A machine-learned model estimated all of the following values to approximate the stated functional; they are not calculations or measurements. Some random noise has been added.

The pair dissociation energy (energy needed to split the neutral pair into isolated neutral defects) that estimated HSE06 assigns to a defect pair in germanium with Cd on the Ge sublattice next to Se at a site normally held by Ge is 2.0 eV.
Estimated pairing energy (isolated neutral defects minus neutral pair, positive if bound) for an interstitial Mn atom and one Ag atom in an interstitial position in adjacent positions in the SiGe, ordered as zinc blende (the real alloy is random) lattice (estimated HSE06): about 0.5 eV.
The table lists the estimated HSE06 binding energy (cost of moving the two defects far apart, all species neutral) for the nearest-neighbour configuration of Sb at a site normally held by Ge and an interstitial F atom in SiGe, ordered as zinc blende (the real alloy is random) as 1.5 eV.
We report the estimated HSE06 pairwise binding energy for O at an interstitial site directly beside a single Ag atom replacing Ge in SiGe (F-43m) (remark: all defects neutral) as 0.82 eV.
Next is the complex formed when the Pt interstitial joins the Se4V cluster in Ge (remark: all defects neutral), where estimated HSE06 puts the stepwise interstitial binding energy at 1.4 eV.
